Estimated by a model fitted to DFT

When a vacancy of O next to interstitial Mn in HfO2 (space group Pca21) is calculated with ML-HSE06 (remark: shallow levels aren't counted), the (-1/0) charge transition level above the VBM is 4.65 eV.